Surrogate-model predictions

Crystal; Method; Remark; Work of separation [J/m²]
Pm-3m Ba3SnO(110) on P4/mmm CoPt(001); surrogate r2SCAN+rVV10; -; 1.92
R-3c lanthanum aluminate (01-12) with a Pm-3m Cu3Au(100) overlayer; surrogate r2SCAN+rVV10; this method failed a lab check: work of separation; 1.35
Fm-3m NaBr(110) on I4/mmm CaO2(001); surrogate r2SCAN+rVV10; -; 0.31
Pbcn calcium metaniobate (100) with a Fm-3m nickel disilicide (110) overlayer; surrogate r2SCAN+rVV10; this method failed a lab check: work of separation; 0.46
Pm-3m YbHg(100) on Pbcn MgTe2O5(001); surrogate r2SCAN+rVV10; this method failed a lab check: work of separation; 3.37
Pm-3m Ni3Ge(111) with an Immm V3B4(001) overlayer; surrogate r2SCAN+rVV10; -; 4.33
P63/mmc Tl(0001) on P4/mmm FePt(101); surrogate r2SCAN+rVV10; -; 2.01
P63/mmc Ti3SiC2(0001) on Fm-3m GeTe(111); surrogate r2SCAN+rVV10; this method failed a lab check: work of separation; 3.05
P63/mmc Ru(10-11) on C2/m Pt3Si(110); surrogate r2SCAN+rVV10; -; 4.55
Fm-3m silver(111) with a Fm-3m lanthanum(111) overlayer; surrogate r2SCAN+rVV10; -; 2.02
scheelite-structured YLF(112) covered by nickel monoaluminide (110); surrogate r2SCAN+rVV10; this method failed a lab check: a work of adhesion's change between two substrates; 0.48
P-6m2 tungsten mononitride (10-10) with a Pm-3m Ti3AlN(110) overlayer; surrogate r2SCAN+rVV10; -; 4.26
aluminium diboride-structured yttrium diboride (10−11) covered by osmium(0001); surrogate r2SCAN+rVV10; this method has passed no lab check, and failed one on pairs that react; 4.08
Pnma Sb2Se3(100) on F-43m CuBr(110); surrogate r2SCAN+rVV10; -; 0.29
P6_3/mmc molybdenum diselenide (0001) with a P6_3/mmc zirconium(10-11) overlayer; surrogate r2SCAN+rVV10; this method failed a lab check: work of separation; 2.1
F-43m boron phosphide (111)B with a Pmc2_1 AlInN2(110) [wurtzite (10-10)] overlayer; surrogate r2SCAN+rVV10; -; 3.01
K(110) on Y2Si2O7(110) (thortveitite structure); surrogate r2SCAN+rVV10; this method failed a lab check: a work of adhesion's change between two substrates; 0.53
I4/mmm strontium orthotitanate (110) with a Pm-3m CuAu3(110) overlayer; surrogate r2SCAN+rVV10; this method failed a lab check: work of separation; 0.89
P-3m1 tin diselenide (0001) with a Fm-3m copper(111) overlayer; surrogate r2SCAN+rVV10; this method failed a lab check: work of separation; 1.4
Pm-3m TmIn3(111) with a C2/c Pd5B2(100) overlayer; surrogate r2SCAN+rVV10; -; 2.83
P31c silicon nitride (10-10) with a F-43m beryllium telluride (110) overlayer; surrogate r2SCAN+rVV10; -; 1.91
C2/c Y2SiO5(11-1) on Fm-3m Mg2Sn(111); surrogate r2SCAN+rVV10; -; 1.08
I4/mmm diplatinum silicide (112) with a P-3m1 Ni2In3(01-11) overlayer; surrogate r2SCAN+rVV10; -; 2.33
R-3m barium orthovanadate (0001) with a Pbcn magnesium niobate (100) overlayer; surrogate r2SCAN+rVV10; -; 1.58